Ag₂HgSiSe₄ has an ML-estimated electron affinity E_A of 3.76 eV at room temperature. CoSeCl₆ has an ML-estimated fundamental gap of 2.99 eV at room temperature. TaZrAlO₆ has an ML-estimated static relative permittivity of 24.8 at room temperature. cubic ordered Cd₀.₈₇₅Hg₀.₁₂₅Te (F4̄3m, #216) has an ML-estimated fundamental gap of 0.73 eV at room temperature.